# Values estimated by a neural network (not first-principles results)

With ML-r2SCAN+rVV10, we obtain for Zr<sub>0.65</sub>Si<sub>0.28</sub>Ca<sub>0.07</sub>O<sub>x</sub>N<sub>y</sub> glass (N/(N+O) = 0.06) (remark: a learned potential made the glass) a formation energy per atom of -3.3 eV atom⁻¹. With ML-r2SCAN+rVV10, we obtain for Al<sub>0.89</sub>Si<sub>0.08</sub>B<sub>0.03</sub>O<sub>x</sub>N<sub>y</sub> glass (N/(N+O) = 0.34) (remark: a learned potential made the glass) a formation energy per atom of -2.5 eV atom⁻¹. With ML-r2SCAN+rVV10, we obtain for Al<sub>2</sub>O<sub>3</sub>-HfO<sub>2</sub>-SiO<sub>2</sub>-Nb<sub>2</sub>O<sub>5</sub> glass (36.1 mol% HfO<sub>2</sub>, 13.5 mol% SiO<sub>2</sub> and 4.5 mol% Nb<sub>2</sub>O<sub>5</sub>, balance Al<sub>2</sub>O<sub>3</sub>) (remark: a learned potential made the glass) a formation energy per atom of -3.3 eV atom⁻¹. Calculations on amorphous Si88P10La2 oxynitride with 48% N with ML-r2SCAN+rVV10 (remark: a learned potential made the glass) yield a formation energy per atom of -1.9 eV atom⁻¹. With ML-r2SCAN meta-GGA, we obtain for Zr<sub>57</sub>Ti<sub>29</sub>N<sub>14</sub> glass (remark: a learned potential made the glass) a formation energy per atom of -0.4 eV atom⁻¹. Calculations on TeO<sub>2</sub>-In<sub>2</sub>O<sub>3</sub> glass (32.5 mol% In<sub>2</sub>O<sub>3</sub>, balance TeO<sub>2</sub>) with ML-r2SCAN+rVV10 (remark: a learned potential made the glass) yield a formation energy per atom of -1.5 eV atom⁻¹. Calculations on Zr<sub>0.61</sub>Sr<sub>0.39</sub>O<sub>x</sub>N<sub>y</sub> glass (N/(N+O) = 0.83) with ML-r2SCAN+rVV10 (remark: a learned potential made the glass) yield a formation energy per atom of -1.9 eV atom⁻¹. With ML-r2SCAN+rVV10, we obtain for SiO<sub>2</sub>-P<sub>2</sub>O<sub>5</sub>-TiO<sub>2</sub>-B<sub>2</sub>O<sub>3</sub> glass (16.8 mol% TiO<sub>2</sub>, 8.9 mol% P<sub>2</sub>O<sub>5</sub> and 2.8 mol% B<sub>2</sub>O<sub>3</sub>, balance SiO<sub>2</sub>) (remark: a learned potential made the glass) a formation energy per atom of -2.9 eV atom⁻¹. Calculations on SiO<sub>2</sub>-WO<sub>3</sub>-Nb<sub>2</sub>O<sub>5</sub> glass (25.3 mol% WO<sub>3</sub> and 9.9 mol% Nb<sub>2</sub>O<sub>5</sub>, balance SiO<sub>2</sub>) with ML-r2SCAN+rVV10 (remark: a learned potential made the glass) yield a formation energy per atom of -2.7 eV atom⁻¹. Calculations on amorphous Si65B33H2 at 2.071 g/cm³ with ML-r2SCAN+rVV10 (remark: a learned potential made the glass) yield a formation energy per atom of 0.3 eV atom⁻¹. Calculations on amorphous Zn48Hf33Ge19 oxide with ML-r2SCAN+rVV10 (remark: a learned potential made the glass) yield a formation energy per atom of -2.4 eV atom⁻¹. With ML-r2SCAN+rVV10, we obtain for Se<sub>55</sub>Sn<sub>21</sub>Ga<sub>15</sub>Sb<sub>9</sub> glass (remark: a learned potential made the glass) a formation energy per atom of -0.4 eV atom⁻¹. Calculations on Si<sub>61</sub>Zr<sub>39</sub> glass with ML-r2SCAN meta-GGA (remark: a learned potential made the glass) yield a formation energy per atom of -0.4 eV atom⁻¹. With ML-r2SCAN+rVV10, we obtain for La<sub>2</sub>O<sub>3</sub>/HfO<sub>2</sub>/P<sub>2</sub>O<sub>5</sub>-doped ZrO<sub>2</sub> glass (7.7 mol% La<sub>2</sub>O<sub>3</sub>, 7.7 mol% HfO<sub>2</sub> and 2.2 mol% P<sub>2</sub>O<sub>5</sub>) (remark: a learned potential made the glass) a formation energy per atom of -3.7 eV atom⁻¹. Calculations on amorphous Sb48Se48Te4 with ML-r2SCAN+rVV10 (remark: a learned potential made the glass) yield a formation energy per atom of -0.1 eV atom⁻¹. Calculations on Te<sub>57</sub>Se<sub>25</sub>As<sub>18</sub> glass with ML-r2SCAN+rVV10 (remark: a learned potential made the glass) yield a formation energy per atom of 0.1 eV atom⁻¹. Calculations on Fe<sub>76</sub>B<sub>21</sub>Zr<sub>3</sub> glass with ML-r2SCAN meta-GGA (remark: a learned potential made the glass) yield a formation energy per atom of 0.0 eV atom⁻¹. With ML-r2SCAN+rVV10, we obtain for Sn<sub>0.64</sub>Zr<sub>0.36</sub>O<sub>2</sub> glass (remark: a learned potential made the glass) a formation energy per atom of -2.4 eV atom⁻¹. Calculations on Te<sub>46</sub>Ge<sub>38</sub>Se<sub>16</sub> glass with ML-r2SCAN+rVV10 (remark: a learned potential made the glass) yield a formation energy per atom of 0.0 eV atom⁻¹. With ML-r2SCAN+rVV10, we obtain for Si<sub>53</sub>N<sub>43</sub>O<sub>4</sub> glass (ρ = 2.690 g/cm³) (remark: a learned potential made the glass) a formation energy per atom of -0.9 eV atom⁻¹. With ML-r2SCAN+rVV10, we obtain for amorphous Ge77Ta23 oxide (remark: a learned potential made the glass) a formation energy per atom of -2.1 eV atom⁻¹. Calculations on Te<sub>74</sub>Ge<sub>11</sub>Ni<sub>10</sub>Sb<sub>5</sub> glass with ML-r2SCAN+rVV10 (remark: a learned potential made the glass) yield a formation energy per atom of 0.0 eV atom⁻¹. Calculations on PbO-TeO<sub>2</sub> glass (31 mol% TeO<sub>2</sub>, balance PbO) with ML-r2SCAN+rVV10 (remark: a learned potential made the glass) yield a formation energy per atom of -1.2 eV atom⁻¹. Calculations on amorphous Si58Mn25B17 oxide with ML-r2SCAN+rVV10 (remark: a learned potential made the glass) yield a formation energy per atom of -2.6 eV atom⁻¹.